Estimated by a model fitted to DFT

Crystal; Functional; Interface separation energy [J/m2]
Fm-3m Li2Te(110) on Pn-3m SiC2N4(100); estimated r²SCAN+rVV10; 0.94
Pm-3m ScRh3(111) on I4/mmm NbPd3(112); estimated r²SCAN+rVV10; 4.68